# ML estimates

ML-HSE predicts that a Pt_Mg center in Mg₂PtO₄ in Pbam (remark: further charges may be stable) has a transition level above valence band (+1/0) of 1.60 eV.

ML-r²SCAN predicts that the MoIn/a-Al₂O₃ interface, interfacial oxygen 7 nm⁻² (remark: a learned potential made the glass) has a unrelaxed work of separation of 1.97 J/m².